Estimated by a model fitted to DFT

According to ML-predicted HSE06, a pair made of substitutional Y on the Be site and substitutional Cd on the Be site in wurtzite BeO (P6_3mc) (remark: shallow levels aren't counted) has an E(-1/-3) - E_VBM of 8.99 eV. According to surrogate HSE06, a pair made of substitutional Zn on the Al site and substitutional Sr on the Al site in AlN has a binding energy (positive if bound) for (Sr_Al–Zn_Al)^0 formed from Sr_Al^0 + Zn_Al^0 of 0.69 eV. At the estimated HSE06 level, a pair made of F at an interstitial site and substitutional Se on the Ge site in zinc-blende Si0.5Ge0.5 (ordered alloy structure) (remark: shallow levels aren't counted) shows an E_CBM - E(+1/-1) of 0.03 eV. According to ML-predicted HSE06, a pair made of substitutional P on the O site and substitutional In on the Hf site in baddeleyite-type HfO2 has a binding energy (positive if bound) for (In_Hf–P_O)^+6 formed from In_Hf^-1 + P_O^+7 of 2.07 eV. According to ML-HSE06, a pair made of substitutional P on the N site and substitutional As on the Ga site in GaN has a binding energy (positive if bound) for (As_Ga–P_N)^0 formed from As_Ga^0 + P_N^0 of 0.76 eV. According to ML-predicted HSE06, a pair made of substitutional Ga on the S site and substitutional Cl on the S site in 2H-WS2 has a binding energy (positive if bound) for (Cl_S–Ga_S)^-1 formed from Cl_S^0 + Ga_S^-1 of 0.98 eV. At the ML-estimated HSE06 level, Mg_i migration in diamond-cubic C (Fd-3m) (q=0) shows a migration barrier of 1.82 eV. At the ML-r2SCAN level, Cl_i migration in Si (q=-1) shows a migration barrier of 1.21 eV.